Machine-learning estimates, not calculations

| Crystal | Functional | Remark | Work of separation [J/m²] |
|---|---|---|---|
| K2S3 (110) [Cmc21]/LiC (101) [Immm] stack | estimated r2SCAN+rVV10 | - | 0.3 |
| F-43m TiCoSb(110) on I-42d CuGaSe2(101) | estimated r2SCAN+rVV10 | - | 1.4 |
| In4Sn3O12 (100) [P-1]/Ar (110) [Fm-3m] stack | estimated r2SCAN+rVV10 | - | 0.2 |
| Pnma BaCeO3(001) on F-43m ScAuSn(110) | estimated r2SCAN+rVV10 | - | 2 |
| P6/mmm ThIr5(0001) on I4/mcm V5Si3(101) | estimated r2SCAN+rVV10 | - | 6 |
| P4/mmm FePt(101) on Pn-3m Cu2O(110) | estimated r2SCAN+rVV10 | this method failed a lab check: work of separation | 2.1 |
| Ru7B3 (10-10) [P63mc]/NbIr (110) [P4/mmm] stack | estimated r2SCAN+rVV10 | - | 5.3 |
| Pt3Sn (111)/C54-type TiSi2 (010) | estimated r2SCAN+rVV10 | this method has passed no lab check, and failed one on pairs that react | 3.6 |